We used a machine-learned model to estimate what the named method would give for every value below; these are not calculations or measurements. Some random noise has been added.

For the best-site segregation energy of a single hydrogen interstitial at the interface of La2Ni3 on Si (001) (remark: an idealized interface), ML-predicted r2SCAN yields about -1.9 eV.
ML-predicted HSE06 predicts the binding energy (positive if they attract) (between neutral defects) for Co on Si's site next to interstitial Ta in Si2N2O (Cmc21) to be about 6.54 eV.
The ML-predicted r2SCAN prediction for the work of separation of the Ca (111)-on-TiSi (210) interface carrying 4.1e14 silicon atoms per square centimetre (remark: not checked against measurements) is about 1.5 J/m2.
The table lists the ML-predicted HSE06 total binding energy for a complex of one vacancy and one N and two Ge on adjoining lattice sites in diamond cubic elemental silicon (remark: all defects neutral) as 3.38 eV.
The entry for interstitial vanadium neighboring interstitial Ag in silicon records the ML-predicted HSE06 E$_{b}$ (positive if bound) for neutral defects as 0.6 eV.
This section concerns the Ta-H pair (Ta_i–H_O) in rutile SnO2 (P42/mnm, #136), whose association energy (neutral pair from neutral constituents, positive means attraction) in ML-predicted HSE06 is 0.7 eV.
Method: ML-predicted HSE06; property: trapping energy (energy released when the neutral cluster binds one more neutral interstitial); structure: the defect in silicon-I made by adding the W_i defect to a vacancy decorated with three Zn on adjacent substitutional sites; value: 2.2 eV.
The ML-predicted r2SCAN functional places the segregation energy (dopant energy at the best interface site minus that inside the semiconductor) for selenium on the Si sublattice sitting between the NiGe film and the Si (001) surface (remark: an idealized interface) at about -1.64 eV.
The interfacial work of separation obtained with ML-predicted r2SCAN+rVV10 for Al (111) on N-ended Ti3AlN (001) with 1.2e15 atoms/cm² of fluorine trapped beneath the film (remark: this method has passed no lab check, and failed one on pairs that react) is about 0.80 J/m2.
Going by ML-predicted r2SCAN, the energy of segregation (dopant at the optimal interface site minus dopant in the semiconductor) for a single tellurium atom replacing Si where V3Si meets Si (110) (remark: an idealized interface) should be -1.9 eV.
In the ML-predicted r2SCAN description of a single ruthenium interstitial at the buried interface of Ni2Ge (Co2Si type)-covered Ge (001) (remark: an idealized interface), the segregation energy (final minus initial energy as the dopant leaves the semiconductor interior for the best interface site) is -3.1 eV.
The solute segregation energy (energy with the dopant at its preferred interface site less that with it in the semiconductor) obtained with ML-predicted r2SCAN for substitutional zinc at the interface between Pt and Si (111) (remark: an idealized interface) is about -1.52 eV.
The value we adopt for the ML-predicted r2SCAN interface segregation energy (referenced to the dopant inside the semiconductor, negative if the best interface site attracts it) of the a-In0.9P0.1O1.6/Si (001) heterointerface hosting interstitial gold (remark: an idealized interface; a learned potential made the glass) is about -1.90 eV.
Our ML-predicted HSE06 estimate of the complex binding energy for neutral defects (> 0 is attractive) for a defect pair of P on the O site and vanadium in an interstitial position in α-SnO (No. 129) is about 1.1 eV.
